ML estimates for possibly hypothetical materials.

compound; method; remark; work of separation [J/m²]
Fm-3m CaO(100) with a P63/mmc Ta2AlC(0001) overlayer, fit 2; ML-r2SCAN+rVV10; this method failed a lab check; 1.1
Im-3m Nb(110) on Pm-3m RbHgF3(100); ML-r2SCAN+rVV10; this method failed a lab check; 4.2
Pm-3m SrTiO3(110) with a C2/c Ta2O5(100) overlayer; ML-r2SCAN+rVV10; this method failed a lab check; 1.5
F-43m AgI(110) with a R-3c Ni3C(01-12) overlayer; ML-r2SCAN+rVV10; this method failed a lab check; 1.6